Compound & Space group & Functional & Predicted bandgap energy [eV] \\
\hline
Mg2PtRh2O & P1 & ML-r²SCAN & 0.00 \\